Surrogate-model predictions

Crystal & Symmetry & System & Method & Remark & Result \\
\hline
α-Al2O3 & - & I in place of one O atom beside Be on the Al site & estimated HSE06 & shallow levels aren't counted & ε(+4/+2) referenced to the valence band edge 0.42 eV \\
beta-Si3N4 & P63/m & P on N's site next to Ta on Si's site & ML-predicted HSE06 & shallow levels aren't counted & thermodynamic charge transition level (-1/-3) from the valence band 5.38 eV \\